- BiGaO3 (C2/c): ML-r2SCAN, quasi-harmonic to first order mean linear thermal expansion at 300 K by r2SCAN 8.2 10⁻⁶/K
- vanadium hafnium nitride (V4Hf3N) (P4mm): ML-r²SCAN mean linear thermal expansion at 300 K 7.1 ppm/K